Estimated by a model fitted to DFT

Task: estimate the estimated HSE06 hybrid DFT result for a defect pair of a P-for-O substitution and the F interstitial (P$_{O}$–F$_{i}$) in o-HfO$_{2}$ (Pca2$_{1}$) (remark: shallow levels aren't counted).
Answer: transition level below conduction band (0/-2) 2.94 eV